# Approximate values from a learned model for materials that may not exist (not calculations)

Compound	Space group	Case	Functional	Remark	Result
Ba1 Dy2 O4	P63	-	ML-r2SCAN	4f levels left out	estimated energy band gap 3.80 eV
beta-manganese thiogallate	-	-	ML-r2SCAN	-	static dielectric constant ε0 8.5
Ga3 In2 N15 Sc8 Y12	Pbcm	-	ML-r2SCAN	without LO-TO splitting	highest optical phonon frequency at Γ 621 1/cm
amorphous Zn64Sn36 oxide	-	-	ML-r2SCAN+rVV10	a learned potential made the glass	density 6.12 g/cm³
Hf3AlC	Pm-3m	neutral C vacancy, C-rich	ML-r2SCAN	-	defect formation enthalpy ΔHf 2.03 eV
ScIrS3	R-3m	(10-14) surface	ML-r2SCAN+rVV10	-	surface energy 0.88 J/m2
Ge1 O2 S3 Tm2	Pnma	-	ML-r2SCAN	-	K0 93 GPa
Tl(10-10) [P63/mmc] on MoC(11-20) [P-6m2]	-	-	ML-r2SCAN+rVV10	this method failed a lab check	work per unit area to separate the interface into two free surfaces 1.84 J/m2